Rough figures, taken from calculations and perturbed at random.

In this work, the E_bind (positive if bound) for Vac_Ca′′ + Vac_Ca′′ → (Vac_Ca–Vac_Ca)′′′′ for the Vac_Ca-Vac_Ca associate in alpha-CaF2 (remark: v_Ca–v_Ca(-4) may not be converged) at the approximate r2SCAN level is -1.9 eV.
The E_bind (positive if bound) for Vac_N^{••} + Vac_Si^{×} → (Vac_N–Vac_Si)^{••} that approximate HSE06 assigns to the Vac_N-Vac_Si associate in β-Si3N4 (remark: v_Si can rearrange into a lower defect) is about 3.93 eV.
For the E_bind (positive if bound) for Al_Sc^{×} + Vac_Sc^{•} → (Al_Sc–Vac_Sc)^{•} of the Al_Sc-Vac_Sc associate in cubic Sc2O3 (No. 206) (remark: the host may rearrange around Al_Sc–v_Sc(+1); the host may rearrange around v_Sc(+1)), approximate HSE06 yields 0.92 eV.
Approximate HSE06 predicts the E_bind (positive if bound) for O_C′′ + S_C^{×} → (O_C–S_C)′′ for the O_C-S_C associate in cubic diamond (C) (remark: O_C–S_C(-2) has rearranged away from the named sites) to be about 6.18 eV.
Our approximate r2SCAN estimate of the E_bind (positive if bound) for Cd_Ga′ + Cd_Ga^{×} → (Cd_Ga–Cd_Ga)′ for the Cd_Ga-Cd_Ga associate in wurtzite GaN is -0.29 eV.
The approximate HSE06 value of the E_bind (positive if bound) for Fermi energy at the conduction band edge for the La_Hf-H_i associate in monoclinic HfZrO4 (No. 7, ordered mixed crystal) is 0.05 eV.
For the E_bind (positive if bound) for F_O^{•} + O_i^{×} → (F_O–O_i)^{•} for F on O's site next to interstitial O in hexagonal La2O3 (P-3m1) (remark: the host may rearrange around F_O–O_i(+1)), the approximate PBE0 value is about -0.06 eV.
Result for the N_O-Vac_O associate in orthorhombic HfO2 (No. 29) (remark: a level of N_O–v_O may be missing), approximate HSE06 level, E_bind (positive if bound) for Fermi energy at the conduction band edge: -0.22 eV.
For the N_O-Sc_Hf associate in orthorhombic HfO2 (No. 29), approximate PBE0 gives the E_bind (positive if bound) for N_O^{•••} + Sc_Hf′ → (N_O–Sc_Hf)^{••} as about 0.7 eV.
